Estimates for ideal, clean interfaces

compound  method  remark  result
hexagonal Mg (10$\bar{1}$1) on a monoclinic Ni$_{3}$Sn$_{4}$ (100) substrate  ML-estimated r2SCAN+rVV10  -  work of separation (WoS) 2.15 J/m^2
Pmn21 TaIrTe4(001) on Pm-3m ScPt3(110)  ML-estimated r2SCAN+rVV10  -  work of separation (WoS) 1.82 J/m^2
Sb (0001) on top of HfO$_{2}$ (001) (baddeleyite type)  ML-estimated r2SCAN+rVV10  this method failed a lab check: a work of adhesion's change between two substrates  interfacial cleavage energy 0.45 J/m^2
Fm-3m PaN(100) on Pm-3m Ni3Si(111)  ML-estimated r2SCAN+rVV10  -  work of separation (WoS) 3.07 J/m^2
orthorhombic PtSi (100) on a cubic TaC (100) substrate  ML-estimated r2SCAN+rVV10  -  work of separation (WoS) 2.4 J/m^2
I41/amd YPO4(100) on Fm-3m Rb2PtCl6(111)  ML-estimated r2SCAN+rVV10  -  work of separation (WoS) 0.53 J/m^2
Pm-3m YMg(100) on Pmn21 AgCu2PS4(010)  ML-estimated r2SCAN+rVV10  this method failed a lab check: work of separation  work of separation (WoS) 4.1 J/m^2
cubic Pd$_{13}$Te$_{3}$ (100) on a hexagonal VP (10$\bar{1}$0) substrate  ML-estimated r2SCAN+rVV10  -  work of separation (WoS) 2.88 J/m^2
Ag (111) on top of olivine-structured BeAl$_{2}$O$_{4}$ (100)  ML-estimated r2SCAN+rVV10  this method failed a lab check: a work of adhesion's change between two substrates  interfacial cleavage energy 1.14 J/m^2
P21/c Pd7Se2(100) on P42/mnm TiO2(101)  ML-estimated r2SCAN+rVV10  this method failed a lab check: work of separation  work of separation (WoS) 0.97 J/m^2
P4/mmm PdHg(110) on P63/mmc V2AlC(0001)  ML-estimated r2SCAN+rVV10  -  work of separation (WoS) 3.41 J/m^2
cubic TiPtSn (110) on a perovskite GdGaO$_{3}$ (100) substrate  ML-estimated r2SCAN+rVV10  -  work of separation (WoS) 1.8 J/m^2
tetragonal TaTe$_{4}$ (100) on a tetragonal InGaP$_{2}$ (100) [zincblende (110)] substrate  ML-estimated r2SCAN+rVV10  this method failed a lab check: work of separation  work of separation (WoS) 0.45 J/m^2
hexagonal ScB$_{2}$ (11$\bar{2}$0) on a rhombohedral KErTe$_{2}$ (10$\bar{1}$1) substrate  ML-estimated r2SCAN+rVV10  this method failed a lab check: work of separation  work of separation (WoS) 1.11 J/m^2
C2/m NbSb2(20-1) on Pm-3m HfRu(100)  ML-estimated r2SCAN+rVV10  -  work of separation (WoS) 3.09 J/m^2
cubic CoSi (100) on a rhombohedral GeTe (11$\bar{2}$0) substrate  ML-estimated r2SCAN+rVV10  this method failed a lab check: work of separation  work of separation (WoS) 1.5 J/m^2
orthorhombic YCuS$_{2}$ (001) on a rhombohedral YOF (0001) substrate  ML-estimated r2SCAN+rVV10  -  work of separation (WoS) 0.33 J/m^2
I4/mmm NbGa3(112) on C2/m TaSb2(10-1)  ML-estimated r2SCAN+rVV10  -  work of separation (WoS) 1.44 J/m^2
P-3m1 Sc2C(0001) on Fd-3m Ge(100)  ML-estimated r2SCAN+rVV10  this method failed a lab check: work of separation  work of separation (WoS) 2.84 J/m^2
Cmcm TiSi2(021) on I41md TaAs(101)  ML-estimated r2SCAN+rVV10  -  work of separation (WoS) 2.75 J/m^2
cubic LaCd (110) on a fcc Rh (100) substrate  ML-estimated r2SCAN+rVV10  -  work of separation (WoS) 4.1 J/m^2
NaTl-type LiGa (111) on a hcp Er (0001) substrate  ML-estimated r2SCAN+rVV10  -  work of separation (WoS) 1.78 J/m^2
hexagonal TaB$_{2}$ (0001) on a bcc Nb (110) substrate  ML-estimated r2SCAN+rVV10  -  work of separation (WoS) 6.13 J/m^2
P63/mmc Li3As(0001) on F-43m InP(111)B  ML-estimated r2SCAN+rVV10  -  work of separation (WoS) 1.04 J/m^2